glassy (La₂O₃)₀.₄₆(B₂O₃)₀.₄₆(Ta₂O₅)₀.₀₈ was studied in ML-r2SCAN (remark: a learned potential made the glass), where its DC dielectric constant equals 15.3.

Ta₄Ti₈Mn₃Nb₉ in No. 5 was studied in ML-r2SCAN, where its bulk modulus B0 equals 144 GPa.

Gd₂Ti₂O₇(110) [Fd3̄m] with a Nb(110) [Im3̄m] overlayer was studied in ML-r2SCAN+rVV10 (remark: this method failed a lab check), where its work of separation equals 1.48 J/m^2.

CoAlB₂O₆ in No. 15 was studied in ML-r2SCAN, where its modulus of rigidity equals 184 GPa.

Within ML-r2SCAN, Sr₂LaSbO₆ in No. 225 (remark: without LO-TO splitting) is found to have a highest optical phonon frequency at Γ of 755 cm⁻¹.

Zn₂AuAlS₄ in No. 121 was studied in ML-r2SCAN and r2SCAN+rVV10, where its high-frequency dielectric constant ε∞ equals 5.98.

Within ML-r2SCAN+rVV10, BaLaCuSeS₂ in No. 63 is found to have an electron effective mass of 0.74 m0.

Al(001) bonded to LaAlO₃(112̄0) was studied in ML-r2SCAN+rVV10 with HSE06 band edges, where its Ec − EF at the interface equals 1.05 eV.

Within ML-PBE0, DyTaCu₂HgO₇ in No. 9 is found to have a high-frequency dielectric constant ε∞ of 4.77.

Within ML-r2SCAN+U+rVV10, C₁₀H₂₀BeO₁₂ in No. 2 is found to have an electron effective mass of 7.7 m0.

InB₂As₃ in No. 9 was studied in ML-HSE06, where its predicted band-gap energy equals 1.46 eV.

Nb3Tc3OsN6 in Ibca was studied in ML-r2SCAN, where its bulk modulus B0 equals 343 GPa.

PbSc₂Te₄ in No. 141 was studied in ML-r2SCAN, quasi-harmonic to first order, where its average linear CTE at room temperature (r2SCAN) equals 13.6 ppm/°C.

1L-SnSe contacted by As(011̄2) was studied in ML-r2SCAN+rVV10 with HSE06 band edges (remark: this method failed a lab check), where its Ec − EF at the interface equals 1.02 eV.

Within ML-HSE06 on a learned potential's paths, oxygen diffusion via vacancies in ordered Ba₀.₇₅Sr₀.₂₅TiO₃ in No. 107 (ion charge: -2, path: the easiest) is found to have a migration energy barrier of 0.53 eV.

Within ML-r2SCAN with HSE06 band edges, a vacancy on the tellurium sublattice in ZnTeO₄ in No. 13 (in the growth that favours it most) (remark: further charges may be stable) is found to have an E_form (EF at midgap) of 7.96 eV.